A fitted model's guesses for materials that may not exist.

BaWS₄ in No. 88, (001)-oriented surface, from the bulk band edges | ML-HSE06 | IP: 6.61 eV
LiFe₂Se₃ in No. 63, (130)-oriented surface, from the bulk band edges | ML-HSE06 | IP: 6.32 eV
magnesium fluoride (MgF₂) in No. 136, (100)-oriented surface, from the bulk band edges | ML-HSE06 | IP: 11.34 eV
MgRu₂Te₅ in No. 29, (010)-oriented surface, from the bulk band edges | ML-r2SCAN | IP: 4.57 eV